## AsCuSe₂ (Cm, No. 8)
ML-r2SCAN+rVV10 results
resistivity × MFP, worst axis: 454 ×10⁻¹⁶ Ω m²

## Fe2NiAl8 (C2/m)
ML-DFT (r2SCAN) results
resistivity × MFP, worst axis: 39 ×10⁻¹⁶ Ω m²

## HfMgFe2Ru (Pm)
ML-DFT (r2SCAN) results
resistivity × MFP, worst axis: 27 ×10⁻¹⁶ Ω m²

## AlBPd₂ (Cmme, No. 67)
ML-DFT (r2SCAN) results
resistivity × MFP, worst axis: 25 ×10⁻¹⁶ Ω m²